Approximate values from a learned model (not first-principles results)

Calculations on the Hf$_{2}$Ni/CdZnTe$_{2}$(001) interface with ML-r2SCAN with HSE06 band edges (remark: this method failed a lab check) yield an electron Schottky barrier of 0.7 eV.

Calculations on the Nb$_{3}$In/O-terminated diamond(001) interface with ML-r2SCAN with HSE06 band edges (remark: this method failed a lab check) yield an electron Schottky barrier of 3.4 eV.

Calculations on the TaNi$_{2}$/AlP(001) interface with ML-r2SCAN with HSE06 band edges (remark: this method failed a lab check) yield an electron Schottky barrier of 0.7 eV.

With ML-r2SCAN with HSE06 band edges, we obtain for the LaIr$_{5}$/O-terminated diamond(001) interface (remark: this method failed a lab check) an electron Schottky barrier of 3.6 eV.

Calculations on the ZrPt$_{3}$/BAs(001) interface with ML-r2SCAN with HSE06 band edges (remark: this method failed a lab check) yield an electron Schottky barrier of 1.3 eV.

With ML-r2SCAN with HSE06 band edges, we obtain for the NbGa$_{3}$/Ge(111) interface (remark: this method failed a lab check) an electron Schottky barrier of 0.6 eV.

Calculations on the V$_{3}$Pd/3C-SiC(110) interface with ML-r2SCAN with HSE06 band edges (remark: this method failed a lab check) yield an electron Schottky barrier of 0.3 eV.

Calculations on the TiB$_{2}$/BeTe(110) interface with ML-r2SCAN with HSE06 band edges (remark: this method failed a lab check) yield an electron Schottky barrier of 1.5 eV.

Calculations on ScCo on Si(110) with ML-r2SCAN with HSE06 band edges (remark: this method failed a lab check) yield an electron Schottky barrier of 0.3 eV.

With ML-r2SCAN with HSE06 band edges, we obtain for the Pt$_{3}$Zn/Si(110) interface, with segregated Pt (remark: this method failed a lab check) an electron Schottky barrier of 0.7 eV.

With ML-r2SCAN with HSE06 band edges, we obtain for WIr3 on ZnSe(110) (remark: this method failed a lab check) an electron Schottky barrier of 0.8 eV.

Calculations on the TiC/GaSb(001) interface with ML-r2SCAN with HSE06 band edges (remark: this method failed a lab check) yield an electron Schottky barrier of 0.3 eV.

Calculations on the Sc$_{5}$Sn$_{3}$/6H-SiC(0001) interface with ML-r2SCAN with HSE06 band edges (remark: this method failed a lab check) yield an electron Schottky barrier of 0.9 eV.

With ML-r2SCAN with HSE06 band edges, we obtain for FeB4 on diamond(111) (remark: this method failed a lab check) an electron Schottky barrier of 4.6 eV.

With ML-r2SCAN with HSE06 band edges, we obtain for the VRh$_{3}$/diamond(110) interface (remark: this method failed a lab check) an electron Schottky barrier of 4.3 eV.

With ML-r2SCAN with HSE06 band edges, we obtain for the V$_{3}$Si/4H-SiC(0001) interface (remark: this method failed a lab check) an electron Schottky barrier of 0.9 eV.

With ML-r2SCAN with HSE06 band edges, we obtain for the YGa/AlN(0001) interface (remark: this method failed a lab check) an electron Schottky barrier of 2.3 eV.

Calculations on the YSn$_{3}$/ZnO(000$\bar{1}$) interface with ML-r2SCAN with HSE06 band edges (remark: this method failed a lab check) yield an electron Schottky barrier of 0.2 eV.

With ML-r2SCAN with HSE06 band edges, we obtain for the Nb$_{3}$Te/α-Ga$_{2}$O$_{3}$(0001) interface (remark: this method failed a lab check) an electron Schottky barrier of 0.6 eV.

Calculations on the ZrVSi/Si(111) interface with ML-r2SCAN with HSE06 band edges (remark: this method failed a lab check) yield an electron Schottky barrier of 0.4 eV.

Calculations on the ScGa/Si(001) interface, with segregated Ir with ML-r2SCAN with HSE06 band edges (remark: this method failed a lab check) yield an electron Schottky barrier of 0.2 eV.

With ML-r2SCAN with HSE06 band edges, we obtain for the Dy/6H-SiC(000$\bar{1}$) interface (remark: this method failed a lab check; 4f levels left out) an electron Schottky barrier of 2.0 eV.

With ML-r2SCAN with HSE06 band edges, we obtain for the Er$_{5}$Si$_{3}$/Si(110) interface (remark: this method failed a lab check; 4f levels left out) an electron Schottky barrier of 0.4 eV.

Calculations on the TiSe/InP(001) interface with ML-r2SCAN with HSE06 band edges (remark: this method failed a lab check) yield an electron Schottky barrier of 0.4 eV.

Calculations on the Ti$_{3}$Au/Ge(001) interface with ML-r2SCAN with HSE06 band edges (remark: this method failed a lab check) yield an electron Schottky barrier of 0.4 eV.

Calculations on AuPb2 on β-Ga2O3(100) with ML-r2SCAN with HSE06 band edges (remark: this method failed a lab check) yield an electron Schottky barrier of 0.4 eV.

Calculations on the PtSn$_{2}$/Cd$_{2}$SeTe(001) interface with ML-r2SCAN with HSE06 band edges (remark: this method failed a lab check) yield an electron Schottky barrier of 0.1 eV.

With ML-r2SCAN with HSE06 band edges, we obtain for K on 4H-SiC(000-1) (remark: this method failed a lab check) an electron Schottky barrier of 3.1 eV.

Calculations on the NiZn/GaN(000$\bar{1}$) interface with ML-r2SCAN with HSE06 band edges (remark: this method failed a lab check) yield an electron Schottky barrier of 1.5 eV.

Calculations on the TiNi$_{2}$Ga/BAs(001) interface with ML-r2SCAN with HSE06 band edges (remark: this method failed a lab check) yield an electron Schottky barrier of 1.2 eV.

Calculations on the ScAl$_{3}$/BeTe(001) interface with ML-r2SCAN with HSE06 band edges (remark: this method failed a lab check) yield an electron Schottky barrier of 1.5 eV.

Calculations on TaPt3 on CdSe(000-1) with ML-r2SCAN with HSE06 band edges (remark: this method failed a lab check) yield an electron Schottky barrier of 0.3 eV.